Surrogate-model predictions

According to ML-r²SCAN+rVV10, TaNi2(001) [I4/mmm] with a Co2MnGa(110) [Fm-3m] overlayer has an ideal work of separation (W_sep) of 4.34 J/m2.